Estimates, from a fitted model

ML-estimated compression modulus [GPa]:
Nb2AsSn: 142
ZrAu2O5: 161
Rh3Ge: 240
SrLiC2N3: 49.5
Ta0.6Hf0.4C0.994: 302
Na0.83Ca0.17Mg0.46Ti0.54Si2O6: 100
dysprosium monoselenide (DySe): 84
Ru3Sb7: 113